Machine-learning estimates, not calculations

Compound  Theory  Remark  Work of separation W_sep [J/m^2]
LaSn₃ (110) [Pm3̄m]/CuAu₃ (110) [Pm3̄m] junction  surrogate r2SCAN+rVV10  -  2.49
P21/c TaON(100) on Fm-3m Rb2PtCl6(111)  surrogate r2SCAN+rVV10  -  0.28
MoSi₂ (110) [I4/mmm]/NbPd₃ (001) [I4/mmm] junction  surrogate r2SCAN+rVV10  -  4.48
Dy (101̄0) [P6₃/mmc]/K₂Se (111) [Fm3̄m] junction  surrogate r2SCAN+rVV10  this method failed a lab check: work of separation  0.54
Yb (100) [Fm3̄m]/Nb₂GaC (0001) [P6₃/mmc] junction  surrogate r2SCAN+rVV10  -  2.56
Na (100) [Im3̄m]/LiO (101̄0) [P6₃/mmc] junction  surrogate r2SCAN+rVV10  this method failed a lab check: work of separation  0.65
Si (100) [Fd3̄m]/LiI (100) [Fm3̄m] junction  surrogate r2SCAN+rVV10  -  0.5
TaNi₂ (110) [I4/mmm]/Fe (100) [Im3̄m] junction  surrogate r2SCAN+rVV10  -  4.36
Ru (0001) [P6₃/mmc]/HoMg (100) [Pm3̄m] junction  surrogate r2SCAN+rVV10  -  3.6
CsBr (110) [Pm3̄m]/CuInSe₂ (103) [I4̄2d] junction  surrogate r2SCAN+rVV10  -  0.24
Pm-3n Nb3Au(111) on P-3m1 PtSe2(0001)  surrogate r2SCAN+rVV10  -  2.59
V (110)/Si-terminated W₅Si₃ (110) (W5Si3 structure) interface  surrogate r2SCAN+rVV10  this method has passed no lab check, and failed one on pairs that react  4.77
P4/mmm FeNi(001) on Imm2 SrSi6N8(010)  surrogate r2SCAN+rVV10  this method failed a lab check: work of separation  3.05
TaSi₂ (0001) [P6₄22]/GaSb (111)A [F4̄3m] junction  surrogate r2SCAN+rVV10  this method failed a lab check: work of separation  1.56
CuAl₂ (211) [I4/mcm]/Ta₂Ni (101) [I4/mcm] junction  surrogate r2SCAN+rVV10  -  4.38
NbAs₂ (101̄) [C2/m]/KCl (100) [Fm3̄m] junction  surrogate r2SCAN+rVV10  this method failed a lab check: work of separation  0.26
Cu (110) [Fm3̄m]/TaC (100) [Fm3̄m] junction  surrogate r2SCAN+rVV10  -  2.25
NbRh₃ (100) [Pm3̄m]/Ba₂In₂O₅ (100) [Ima2] junction  surrogate r2SCAN+rVV10  this method failed a lab check: work of separation  2.66
RbSmS₂ (0001) [R3̄m]/LaSeF (101̄2) [P6₃/mmc] junction  surrogate r2SCAN+rVV10  -  0.44
ZrO₂ (001) [P4₂/nmc]/K₃AuO (100) [Pm3̄m] junction  surrogate r2SCAN+rVV10  -  0.66
P63/mmc C(0001) on P4/mmm PdHg(111)  surrogate r2SCAN+rVV10  -  0.49
NbO (100) [Pm3̄m]/LaSb (100) [Fm3̄m] junction  surrogate r2SCAN+rVV10  -  1.62
P4/nmm Ta2Se(001) on Fd-3m Bi2Ir2O7(100)  surrogate r2SCAN+rVV10  -  0.52
CoSi₂ (111) [Fm3̄m]/TmIn₃ (100) [Pm3̄m] junction  surrogate r2SCAN+rVV10  -  2.39
CuMnAs (001) [P4/nmm]/MgSiAs₂ (001) [I4̄2d] junction  surrogate r2SCAN+rVV10  this method failed a lab check: work of separation  2.03
Pnma FeB(110) on P-6m2 MoP(10-11)  surrogate r2SCAN+rVV10  -  3.55
Sr(001) on AlN(10−10) (wurtzite structure)  surrogate r2SCAN+rVV10  this method failed its lab check  1.42
Cu (100) [Fm3̄m]/AgI (100) [F4̄3m] junction  surrogate r2SCAN+rVV10  this method failed a lab check: work of separation  1.01
PdCoO₂ (0001) [R3̄m]/Ti (0001) [P6₃/mmc] junction  surrogate r2SCAN+rVV10  -  7.11
NbAs (101) [I4₁md]/TaP (103) [I4₁md] junction  surrogate r2SCAN+rVV10  -  2.12
Ca (111)/B-terminated TiB₂ (0001) (aluminium diboride structure) interface  surrogate r2SCAN+rVV10  this method has passed no lab check, and failed one on pairs that react  3.71
P21/c MoO2(010) on Fd-3m ScNi2(111)  surrogate r2SCAN+rVV10  -  3.24